Predictions of a model fitted to DFT:

Formula & Space group & Functional & Atomisation energy per atom [eV/atom] \\
\hline
Mo4Rh5Zn intermetallic & #123 & ML-DFT-r2SCAN & 5.39 \\